- Sr2AuLa (R3m): ML-r2SCAN+rVV10 interband ε2 (3 eV) 3.00
- Cs2KScF6 (Cc): ML-r2SCAN meta-GGA r2SCAN gap without the coupling 7.63 eV
- GaSiHS (Pnma): ML-r2SCAN+SOC valence spin splitting 0.00 meV
- SrAu6Al (Cccm): ML-r2SCAN meta-GGA lowest plasmon 9.6 eV
- Sr12Lu23InO48 (Cm): ML-r2SCAN meta-GGA vibrational free energy (200 K) 39.2 meV/atom
- Gd3AlTa12O36 (Cm): ML-r2SCAN meta-GGA distance to the next valence band 0.052 eV
- Ba12Nb5Ni3P4Pd13 (Imma): ML-r2SCAN meta-GGA reflectance (550 nm) 43.9 %
- Rb3Sr2F7 (Cmmm): ML-r2SCAN+U+rVV10 electron mass (along c) 0.56 m_e